## CdSe/Al0.625Ga0.375As0.4375Sb0.5625 heterostructure, (001) orientation, at the in-plane lattice constant of GaAs
ML-HSE06 + SOC results
remark: this method failed a lab check
hole barrier from the first layer into the second: -1.12 eV

## PdNb3 (Cmmm), (100)-oriented surface
ML-DFT-r2SCAN results
surface energy: 2.30 J/m2

## SrHf0.5Ti0.5O3/KTaO3 on Ba0.5Pb0.5TiO3(001)
an ML model of a dielectric-dependent hybrid + SOC results
remark: this method failed a lab check
electron barrier from the first layer into the second: -0.94 eV

## glassy Se0.65Ge0.22B0.13
ML-r2SCAN+rVV10 results
remark: a learned potential made the glass
formation energy: -0.24 eV/atom

## Hg2S (C2/m)
ML-DFT-HSE06 results
predicted band gap: 1.39 eV

## V5B12 (R-3m), (0001) surface
an ML model of the study of adsorption in HSE06 (starting from r2SCAN's structures) results
adsorption energy of CO by HSE06: -1.32 eV

## InAg2BSe4 (I4mm), indium-on-silver antisite defect (In_Ag)
ML-DFT-HSE06 results
remark: further charges may be stable
transition level above valence band (+1/0): 0.94 eV

## tetragonal TiAl(110)/spinel MgIn2S4(100) contact
ML-r2SCAN+rVV10 with HSE06 band edges results
remark: this method failed a lab check
electron barrier: 0.28 eV

## Sm3TeO9B (P63), calculated at 300 K
ML-DFT-r2SCAN results
isotopically pure lattice thermal conductivity: 3.6 W/(m K)

## SrHfO3/BiSc0.5Lu0.5O3 on K0.5Ag0.5NbO3(001)
an ML model of a dielectric-dependent hybrid + SOC results
remark: this method failed a lab check
hole barrier from the first layer into the second: -1.36 eV

## La6TeSe2S3 (C2/m), (001)-oriented surface
ML-DFT-r2SCAN results
surface energy: 0.98 J/m2

## Pt alloyed with Li (T = 550 K)
ML-DFT-r2SCAN results
free energy of segregation to grain boundaries: 0.01 eV

## AuPt3Co8Fe2Sr6 (Pmmn), (012)-oriented surface
ML-DFT-r2SCAN results
surface energy: 0.93 J/m2

## La2HoIn2Si4Pd20 (Pmmm)
ML-DFT-r2SCAN results
plasma frequency: 3.01 eV

## Ho2Pd2In (P4/mbm), (100) surface
ML-DFT-r2SCAN results
surface energy: 1.35 J/m2

## L12-ordered AuFe3, (100)-oriented surface
ML-DFT-r2SCAN results
surface energy: 1.91 J/m2